Predictions of a model fitted to DFT for real and hypothetical materials (not calculations)

[ML-r2SCAN meta-GGA] (001)-oriented Sc2O3 surface (space group Pnma): ionization energy = 6.76 eV
[ML-r2SCAN+U and HSE06] Fe2OF4 (space group P21/c): electronic permittivity = 2.96
[ML-r2SCAN meta-GGA] Ni3FeGe8 (space group Pm-3m): mean linear thermal expansion at 300 K = 13.7 ppm/K
[an ML model of a learned potential] amorphous Mg0.28Al0.28Si0.22Sc0.22O1.47: density = 3.00 g/cm³
[ML-r2SCAN meta-GGA] Al3ZnSi2 (space group Pbcn): phonon-limited resistivity at 300 K = 12.2 μΩ cm
[ML-r2SCAN+U+rVV10] (001)-oriented CrV2SO6 surface (space group I-4c2): surface energy = 0.69 J/m²
[ML-r2SCAN+rVV10] amorphous Sb54Zn26In20 oxide (remark: a learned potential made the glass): density = 6.22 g/cm³
[ML-r2SCAN meta-GGA] amorphous lanthanum silicon titanium oxynitride (La0.54Si0.39Ti0.07O1.195N0.357) (remark: a learned potential made the glass): formation energy = -2.94 eV/atom
[ML-r2SCAN+rVV10 with HSE06 band edges] CaWO4 (001) covered by Hf (0001): electron barrier = 1.00 eV
[ML-r2SCAN+rVV10] Ge3P7S3 (space group P21): shear modulus = 15.9 GPa
[ML-r2SCAN+U] Mn2LaSrO6 (space group Imm2): bulk modulus = 174 GPa
[ML-r2SCAN+rVV10] KTl2CsCl4 (space group P2/m): formation energy = -1.72 eV per atom
[ML-HSE06 hybrid DFT] CrSc3P6O21 (space group P2/m): estimated band gap = 4.93 eV
[ML-r2SCAN meta-GGA] Hg3AgFe3NdLi3O8 (space group P21): bulk modulus = 67 GPa
[ML-HSEsol] Mg2SiSe4 (space group P1): static dielectric constant = 7.6
[ML-r2SCAN meta-GGA] TaV6Mo2Rh3 (space group Ama2): shear modulus = 108 GPa
[ML-r2SCAN meta-GGA] ScS2Si2 (space group I4/mmm), (001) surface: surface energy = 0.25 J/m²
[ML-HSE06 hybrid DFT] (001)-oriented FeV2CeO7 surface (space group Amm2), from the bulk band edges: ionization energy = 5.40 eV
[ML-HSE06 hybrid DFT] MoLi6N4 (space group P42/nmc): electronic permittivity = 4.57
[ML-HSEsol] GaLaTe2 (space group R-3m): static dielectric constant = 27.7
[ML-r2SCAN+rVV10] Li2NdCuOSeS (space group P4/nmm) (remark: 4f levels left out): estimated band gap = 2.16 eV
[ML-r2SCAN meta-GGA] ordered Dy5Si0.5Ge1.5BO13 (space group P21/m), temperature: 300: mean lattice thermal conductivity with one isotope of each element at 300 K by the Boltzmann equation in r2SCAN = 2.16 W/(m K)
[ML-r2SCAN meta-GGA] crystalline RuTa on amorphous Al2O3 (remark: a learned potential made the glass): unrelaxed work of separation = 3.14 J/m²
[ML-r2SCAN+U] MnNiPr2O6 (space group P21/c) (remark: 4f levels left out): estimated band gap = 1.93 eV
[ML-HSE06 hybrid DFT] Bi7Te (space group R-3m): estimated band gap = 0.00 eV
[ML-r2SCAN meta-GGA] Ba2LiB5O10 (space group P21/m): electronic permittivity = 2.82
[ML-HSE06 hybrid DFT] VSc2Te4 (space group Cm): electronic permittivity = 10.7
[ML-r2SCAN on a learned potential's paths] GaBiO3 (space group R-3), V_O migration, ion charge: -2, path: the easiest: migration barrier = 0.78 eV
[ML-r2SCAN+rVV10] amorphous Al38Te62 (remark: a learned potential made the glass): Young's modulus = 28.4 GPa
[ML-r2SCAN meta-GGA] Ta2CdN4 (space group Fd-3m) (remark: without LO-TO splitting): highest zone-center phonon = 795 cm⁻¹
[ML-r2SCAN meta-GGA] crystalline AuPt/amorphous Al2O3 interface (remark: a learned potential made the glass; this method failed a lab check): effective work function = 5.50 eV
[ML-r2SCAN meta-GGA] IrAlF6 (space group R-3), aluminum–fluorine anti-site defect pair, charge: 0: energy to exchange two nearby atoms = 10.28 eV